Properties predicted by machine learning for possibly hypothetical materials

Compound & Symmetry & Case & Method & Remark & Result \\
\hline
Ni$_2$B/Si(111) metal-semiconductor junction & - & - & ML-r2SCAN with HSE06 band edges & this method failed a lab check & n-SBH 0.57 eV \\
K$_2$SnSe$_3$ & P$\bar{1}$, triclinic & - & ML-HSE06+D3 & - & predicted E$_g$ 2.65 eV \\
Li$_2$CrH$_6$ & P2$_1$/c, monoclinic & - & ML-r2SCAN+U & - & electron effective mass 1.73 m₀ \\
Ba$_3$Pd$_5$Au$_4$ & P6$_3$/mmc, hexagonal & - & ML-PBEsol + spin-orbit coupling & - & bulk resistivity at room temperature 37.0 uOhm cm \\
glassy Se$_{0.74}$Ga$_{0.17}$As$_{0.09}$ & - & - & an ML model of a learned potential & - & mass density 4.36 g cm⁻³ \\
BaPb(BO$_3$)$_2$(0001) surface & R$\bar{3}$, rhombohedral & from the bulk band edges & ML-r2SCAN & - & VBM depth below vacuum 4.39 eV \\
In$_{0.125}$Al$_{0.3125}$Ga$_{0.5625}$N/Ga$_{0.9375}$Al$_{0.0625}$N, coherently strained to (0001)-oriented AlN & - & - & ML-HSE06 + spin-orbit coupling & this method failed a lab check & E$_v$(In$_{0.125}$Al$_{0.3125}$Ga$_{0.5625}$N) - E$_v$(Al$_{0.0625}$Ga$_{0.9375}$N) 0.01 eV \\
PtP$_2$(100)/KLaS$_2$(10$\bar{1}$4) junction & - & - & ML-r2SCAN+rVV10 with HSE06 band edges & - & E$_v$(PtP$_2$) - E$_v$(KLaS$_2$) 1.32 eV \\
Ba7TiAl2Se13 & Pbcm & - & ML-r2SCAN+rVV10 & - & shear modulus G 21.2 GPa \\
Y3HfBi5 & P63/mcm & - & ML-r2SCAN+rVV10 & - & compression modulus 66 GPa \\
Cu$_2$HgSiTe$_2$Se$_2$ & C2, monoclinic & Mg$_{Cu}$ center, under the most favorable growth conditions for the defect & ML-r2SCAN+rVV10 with HSE06 band edges & further charges may be stable & formation energy for E$_F$ in the middle of the band gap 0.79 eV \\
KCaBrF$_4$ & Pnma, orthorhombic & - & ML-HSEsol & without LO-TO splitting & highest-frequency Γ mode without LO–TO splitting 485 cm⁻¹ \\